## Ca6 Nb4 O15 Sb2 Zn2 (P1)
ML-r2SCAN meta-GGA results
shear modulus: 48.4 GPa

## N4 O6 (P2₁/c)
ML-r2SCAN+D4 results
shear modulus: 5.4 GPa

## Ge1 O3 Sn1 (P6₃mc)
ML-r2SCAN meta-GGA results
shear modulus: 22.0 GPa

## Ga1 Li3 Ni15 Sb36 Sn1 (Cm)
ML-r2SCAN meta-GGA results
shear modulus: 41.9 GPa

## Cd1 O6 P2 (P1̄)
ML-r2SCAN+U+rVV10 results
shear modulus: 28.9 GPa

## I6 Pu1 Rb2 (P1)
ML-r2SCAN+rVV10 results
shear modulus: 4.39 GPa

## Cu1 Ni1 Sc2 Zr2 (P1̄)
ML-DFT (PBEsol) results
shear modulus: 34.0 GPa

## Bi1 La1 O3 (P6₃)
ML-r2SCAN meta-GGA results
shear modulus: 21.2 GPa

## Mg2TaGeIr2Pt2O16 (P-31c)
ML-r2SCAN meta-GGA results
shear modulus: 81 GPa

## Ag4 La2 Sn1 Zn3 (P4̄m2)
ML-r2SCAN meta-GGA results
shear modulus: 16.3 GPa

## Ir1 Pd1 Zn5 (P4/mmm)
ML-DFT (PBEsol) results
shear modulus: 44.9 GPa

## Ba21 La3 Pd2 Rh14 Sb24 (R3̄m)
ML-r2SCAN meta-GGA results
shear modulus: 24.8 GPa

## Au2 Ga1 Sc1 (Fm3̄m)
ML-DFT (PBEsol) results
shear modulus: 18.2 GPa

## Rh1 Si2 Y2 (C2/m)
ML-r2SCAN meta-GGA results
shear modulus: 67 GPa

## CuAuAl2S4 (Fmm2)
ML-r2SCAN meta-GGA results
shear modulus: 25.9 GPa

## GaAgSn (P63mc)
ML-r2SCAN meta-GGA results
shear modulus: 16.0 GPa

## Sc2Zn3Al5 (Ibam)
ML-r2SCAN meta-GGA results
shear modulus: 48.6 GPa

## Ba9Te4Se2SO2 (I-42m)
ML-r2SCAN+rVV10 results
shear modulus: 20.9 GPa

## Li1 Nb1 O8 Ta2 (Cmmm)
ML-r2SCAN meta-GGA results
shear modulus: 83 GPa

## Cd1 Cu2 Ga1 (Pmm2)
ML-r2SCAN meta-GGA results
shear modulus: 37.2 GPa

## Ga2 Ge2 La3 (Immm)
ML-r2SCAN meta-GGA results
shear modulus: 46.5 GPa

## Ba6 In4 Mg19 (F4̄3m)
ML-r2SCAN meta-GGA results
shear modulus: 19.2 GPa

## K1 Pa1 S4 Tl2 (P3m1)
ML-r2SCAN+rVV10 results
shear modulus: 15.9 GPa

## Bi1 La3 O14 Sn4 (R3̄m)
ML-r2SCAN meta-GGA results
shear modulus: 87 GPa

## SrTb3Al5CoAu4 (P-62m)
ML-r2SCAN meta-GGA results
shear modulus: 39.1 GPa

## Ba2 Ge1 Se1 (Cmcm)
ML-r2SCAN+rVV10 results
shear modulus: 20.6 GPa

## As7 Cs2 Ge4 In1 (Cm)
ML-r2SCAN+rVV10 results
shear modulus: 17.1 GPa

## Ag1 Ba2 Mg3 (R3̄m)
ML-r2SCAN meta-GGA results
shear modulus: 11.3 GPa

## P3 Rh1 W2 (C2/m)
ML-r2SCAN meta-GGA results
shear modulus: 110 GPa

## Ge1 Lu5 S5 (C2/m)
ML-r2SCAN meta-GGA results
shear modulus: 54 GPa

## Ag14 Ba7 Hg2 Te15 (P4)
ML-r2SCAN+rVV10 results
shear modulus: 16.2 GPa

## As4 Ir1 Ni3 Y2 (P4̄m2)
ML-r2SCAN meta-GGA results
shear modulus: 41.9 GPa